# ML estimates (not calculations)

ML-r2SCAN and HSE06 run on MgCr3Fe2O8F7 (C2/c) finished: static dielectric constant = 11.2
ML-r2SCAN with HSE06 band edges run on Ca4TiN4 (P-1), O on N's site (remark: further charges may be stable) finished: trap level E_t − E_v (+1/0) = 2.32 eV
ML-DFT (r2SCAN) run on amorphous SiO2/HfO2 with an oxide layer of 75% Li and 25% La (remark: a learned potential made the glass; this method failed a lab check; the HfO2 is largely crystalline) finished: V_t shift = -0.836 V
ML-RPBE run on (101) CuPt2 surface (Immm) finished: DFT (RPBE) adsorption energy for H* = -0.33 eV
ML-hybrid DFT (HSE06) run on NaScSnC2 (P63mc) finished: predicted energy gap = 1.38 eV
ML-r2SCAN+U run on Tl2NiGeO6 (R3) finished: CBM effective mass = 0.195 m0
ML-r2SCAN+rVV10 run on trigonal BaMg2Sb2(0001)/tetragonal MgSiAs2(110) interface (remark: this method failed a lab check) finished: interfacial work of separation = 0.76 J/m^2
ML-DFT (r2SCAN) run on Ba3Ga4O9 (R-3) finished: mean linear CTE at 300 K = 8.4 ppm/K
ML-r2SCAN+rVV10 run on Si28.2Ga6.2O65.6 glass (remark: a learned potential made the glass) finished: Young's modulus E = 64 GPa
ML-DFT (r2SCAN) run on (11-20) AcBeGeH surface (P3m1), from the bulk band edges finished: valence band maximum below the vacuum level = 3.68 eV
ML-r2SCAN+rVV10 run on 1L MoSe2 supported on RhTe2 finished: energy per unit area to separate the interface into unrelaxed slabs = 0.33 J/m^2
ML-DFT (r2SCAN) run on La3Y3B6N11 (P4/mmm) finished: room-temperature resistivity = 34.0 micro-ohm cm
an ML model of the study of adsorption in HSE06 (starting from r2SCAN+rVV10's structures) run on (001) Nb2Zr8ZnP5 surface (I422) finished: adsorption energy E_ads of CO calculated with the HSE06 hybrid functional = -3.31 eV
ML-r2SCAN with HSE06 band edges run on H18C18SO2 (P-1), point defect C_H, at the chemical potential limit most favorable to the defect (remark: further charges may be stable) finished: formation energy with the Fermi level at midgap = 1.51 eV
ML-hybrid DFT (HSE06) run on Si (Fd-3m), point defect Co_i (remark: further charges may be stable) finished: trap level E_t − E_v (+1/0) = 0.63 eV
an ML model of a dielectric-dependent hybrid + spin-orbit coupling run on PbSnO3–LaScO3 heterointerface grown on KTa0.25Sb0.75O3(001) (remark: this method failed a lab check) finished: CBM of LaScO3 relative to PbSnO3 = 2.61 eV
ML-r2SCAN+rVV10 run on tungsten-nitrogen-hydrogen glass (35 at.% W, 28 at.% N and 37 at.% H, density 1.903 g/cm³) (remark: a learned potential made the glass) finished: energy of formation ΔE_f = -0.13 eV atom⁻¹
ML-DFT (r2SCAN) run on La2Lu2Si2O7S3 (I41/amd) finished: predicted energy gap = 2.98 eV
ML-DD-RSH-CAM run on Au2O(SeO3)2 (Pba2), interstitial Ni (remark: further charges may be stable) finished: trap level E_t − E_v (+1/0) = 2.59 eV
ML-hybrid DFT (HSE06) run on KSbSeO (Pnma) finished: predicted energy gap = 2.45 eV
ML-r2SCAN+rVV10 run on Mg5Zn3Ta4O18 (P3) finished: predicted energy gap = 4.21 eV
ML-GW (G₀W₀@r2SCAN) run on Dion–Jacobson RbPrNb2O7 (Imma) (remark: 4f levels left out) finished: predicted energy gap = 3.96 eV
ML-r2SCAN+U run on (10-2) Li2NiMn(PO4)2 surface (P21/m) finished: valence band maximum below the vacuum level = 5.62 eV
ML-DFT (r2SCAN) run on AlP(001) contacted by Pd2B finished: interfacial energy = 0.65 J/m^2